Machine-learning estimates for known or invented materials (not calculations).

La2Zn12Zr5 (R-3m) was studied in ML-DFT-r2SCAN, where its energy of the lowest plasmon mode equals 13.7 eV.
Within ML-DFT-r2SCAN, ThPd8 (P63/mmc) is found to have an energy of the lowest plasmon mode of 8.9 eV.
Ba2Ta12ZnSi11 (Immm) was studied in ML-DFT-r2SCAN, where its energy of the lowest plasmon mode equals 17.4 eV.
monoclinic Ba2Ca2Ta3Ga3Rh4 (Cc) was studied in ML-DFT-r2SCAN, where its energy of the lowest plasmon mode equals 12.3 eV.
orthorhombic AlTe4 (Pmna) was studied in ML-r2SCAN+rVV10, where its energy of the lowest plasmon mode equals 14.3 eV.
tetragonal ZnNiAu2 (P4/mmm) was studied in ML-DFT-r2SCAN, where its energy of the lowest plasmon mode equals 13.9 eV.
Within ML-DFT-r2SCAN, tetragonal Zr4PdZn5 (P4/mmm) is found to have an energy of the lowest plasmon mode of 14.7 eV.
Within ML-DFT-r2SCAN, orthorhombic Ca3Ni3Zn (Cmcm) is found to have an energy of the lowest plasmon mode of 9.8 eV.
Within ML-DFT-r2SCAN, orthorhombic Ta3SiB2C3 (Cmmm) is found to have an energy of the lowest plasmon mode of 23.3 eV.
Within ML-DFT-r2SCAN, orthorhombic MgYZn (Imma) is found to have an energy of the lowest plasmon mode of 12.3 eV.
orthorhombic ZrScIn4Bi2 (Pmmm) was studied in ML-DFT-r2SCAN, where its energy of the lowest plasmon mode equals 12.8 eV.
monoclinic Sb6RuIr5 (P2/m) was studied in ML-DFT-r2SCAN, where its energy of the lowest plasmon mode equals 19.5 eV.
Within ML-DFT-r2SCAN, orthorhombic Li2Y5Al8Pd3 (Cmcm) is found to have an energy of the lowest plasmon mode of 13.8 eV.
orthorhombic Y5RuRh2 (Pbam) was studied in ML-DFT-r2SCAN, where its energy of the lowest plasmon mode equals 11.4 eV.
Within ML-DFT-r2SCAN, orthorhombic V5As (Cmmm) is found to have an energy of the lowest plasmon mode of 21.3 eV.
monoclinic Al2RhPSb (C2/m) was studied in ML-DFT-r2SCAN, where its energy of the lowest plasmon mode equals 18.1 eV.
Within ML-DFT-r2SCAN, hexagonal LaIr3Ge2 (P63/mmc) is found to have an energy of the lowest plasmon mode of 16.8 eV.
hexagonal SrYNi4Si2 (P-6m2) was studied in ML-DFT-r2SCAN, where its energy of the lowest plasmon mode equals 14.0 eV.
Within ML-DFT-r2SCAN, monoclinic BaPt2As2 (P21/m) is found to have an energy of the lowest plasmon mode of 13.2 eV.
Within ML-DFT-r2SCAN, tetragonal Sc2IrSn2 (P4/mbm) is found to have an energy of the lowest plasmon mode of 15.0 eV.
ScSr8Au6 (R-3) was studied in ML-DFT-r2SCAN, where its energy of the lowest plasmon mode equals 7.3 eV.
Within ML-DFT-r2SCAN, tetragonal TaNbV6Mo8 (P-4m2) is found to have an energy of the lowest plasmon mode of 11.1 eV.
Within ML-DFT-r2SCAN, Tl3CrTi2S6 (C2/m) is found to have an energy of the lowest plasmon mode of 13.2 eV.
Within ML-DFT-r2SCAN, Ag3ZnIn (P213) is found to have an energy of the lowest plasmon mode of 9.1 eV.